Surrogate-model predictions

When diffusion of interstitial cadmium in garnet YAG (q = +2) is calculated with ML-HSE06, the migration barrier is 0.67 eV.
We ran estimated HSE06 on Ga on O's site next to Sr on Si's site in alpha-quartz SiO2 (P3221) (remark: shallow levels aren't counted) and found that its E_CBM - E(+2/+1) is 5.71 eV.